Estimated by a model fitted to DFT

formula, space group, system, theory, remark, result
germanium(IV) oxide, P4_2/mnm, "diffusion of interstitial H, rutile, charge state -1", ML-r2SCAN, -, migration barrier 0.73 eV
gallium mononitride, -, P-Co pair (P_N–Co_i), surrogate HSE06, shallow levels aren't counted, transition level above valence band (+2/+1) 1.44 eV
indium monophosphide, -, Sc-vacancy pair (Sc_In–V_P), ML-predicted HSE06, -, binding energy (positive if they attract) (between neutral defects) 0.24 eV
θ-aluminum(III) oxide, -, Si-Te pair (Si_Al–Te_O), estimated HSE06, -, binding energy (positive if they attract) (between neutral defects) 0.68 eV
ceria (CeO2), Fm-3m, Ni on Ce's site next to interstitial Na, ML-estimated HSE06, shallow levels aren't counted, transition level above valence band (+1/0) 1.2 eV
HfZrO4, Pc, "Mg on Zr's site next to Si on Zr's site, an ordered alloy", ML-estimated HSE06, -, binding energy (positive if they attract) (Mg_Zr(-2) + Si_Zr(0) → Mg_Zr–Si_Zr(-2)) 0.48 eV
wurtzite ZnO, P63mc, As on Zn's site next to Mg on Zn's site, ML-predicted HSE06, -, binding energy (positive if they attract) (Fermi level at mid-gap) 0.02 eV
cubic yttrium sesquioxide, -, Lu-Fe pair (Lu_Y–Fe_i), ML-estimated HSE06, -, binding energy (positive if they attract) (Lu_Y(0) + Fe_i(0) → Lu_Y–Fe_i(0)) 0.12 eV
zinc-blende SiGe, F-43m, "N on Si's site next to interstitial Co, an ordered alloy", ML-estimated HSE06, -, binding energy (positive if they attract) (Fermi level at the conduction band's bottom) 1.14 eV
4H-carborundum, -, C-Te pair (C_Si–Te_C), ML-HSE06, shallow levels aren't counted, transition level above valence band (+1/0) 2.16 eV
hexagonal boron nitride, -, O-W pair (O_N–W_B), surrogate HSE06, -, binding energy (positive if they attract) (O_N(+1) + W_B(-1) → O_N–W_B(0)) 3.13 eV
2H-tungsten(IV) selenide, -, B-vacancy pair (B_W–V_Se), estimated HSE06, -, binding energy (positive if they attract) (between neutral defects) 1.14 eV
lanthanum sesquioxide, P-3m1, "diffusion of interstitial Br, hexagonal, charge state +3", ML-r2SCAN, -, migration barrier 1.57 eV
HfO2, Pca21, Be on Hf's site next to Si on O's site, surrogate HSE06, shallow levels aren't counted, transition level above valence band (-3/-4) 4.11 eV
wurtzite AlN, P63mc, Li on Al's site next to Nb on Al's site, ML-HSE06, shallow levels aren't counted, transition level above valence band (+1/0) 0.88 eV
zircon (ZrSiO4), -, P-Sn pair (P_O–Sn_Zr), estimated HSE06, shallow levels aren't counted, transition level above valence band (+3/+1) 2.24 eV
trisilicon tetranitride, P6_3/m, "diffusion of interstitial Te, β-phase, charge state +2", ML-predicted HSE06, -, migration barrier 0.27 eV
gallium monophosphide, -, "V_P-mediated N_P diffusion, charge state -2", ML-r2SCAN, -, migration barrier 2.85 eV
cobalt metal, P6_3/mmc, "diffusion of interstitial N, hcp", ML-predicted r2SCAN, -, migration barrier 1.2 eV
elemental silicon, -, Fe-Mn pair (Fe_i–Mn_i), surrogate HSE06, -, binding energy (positive if they attract) (Fe_i(0) + Mn_i(0) → Fe_i–Mn_i(0)) 0.57 eV
monoclinic gallium sesquioxide, -, S-Te pair (S_O–Te_O), ML-estimated HSE06, -, binding energy (positive if they attract) (between neutral defects) 0.2 eV
HfSiO4, I41/amd, Mg on Si's site next to interstitial O, ML-estimated HSE06, shallow levels aren't counted, transition level above valence band (0/-1) 1.89 eV
rhombohedral lanthanum aluminium oxide, R-3c, Cu-Ti pair (Cu_Al–Ti_La), surrogate HSE06, -, binding energy (positive if they attract) (between neutral defects) 2.67 eV
carbon, Fd-3m, "V_C-mediated Ni_C diffusion, diamond-cubic, charge state 0", ML-predicted r2SCAN, -, migration barrier 6.67 eV
c-diindium trioxide, -, Be-Te pair (Be_In–Te_O), ML-predicted HSE06, -, binding energy (positive if they attract) (Be_In(-1) + Te_O(0) → Be_In–Te_O(-1)) 1.16 eV
anatase (titanium(IV) oxide), -, Nb-Cu pair (Nb_Ti–Cu_i), ML-HSE06, -, binding energy (positive if they attract) (Fermi level at the conduction band's bottom) -0.06 eV
cubic calcium difluoride, -, Na-Cu pair (Na_Ca–Cu_i), surrogate HSE06, -, binding energy (positive if they attract) (between neutral defects) 7.6 eV
cubic BAs, F-43m, Ge on B's site next to Mg on B's site, ML-predicted HSE06, -, binding energy (positive if they attract) (between neutral defects) 2.1 eV
monoclinic zirconium(IV) oxide, P2_1/c, Sc-Fe pair (Sc_Zr–Fe_i), ML-estimated HSE06, -, binding energy (positive if they attract) (Sc_Zr(-1) + Fe_i(0) → Sc_Zr–Fe_i(-1)) 0.19 eV
aluminium arsenide, -, "V_As-mediated N_As diffusion, charge state +1", ML-predicted HSE06, -, migration barrier 2.74 eV
zinc-blende GaSb, F-43m, Be on Ga's site next to Na on Ga's site, ML-estimated HSE06, -, binding energy (positive if they attract) (Be_Ga(-1) + Na_Ga(-1) → Be_Ga–Na_Ga(-2)) 0.01 eV
zinc-blende ZnS, F-43m, Na on Zn's site next to Sn on Zn's site, ML-estimated HSE06, -, binding energy (positive if they attract) (Fermi level at mid-gap) 0.92 eV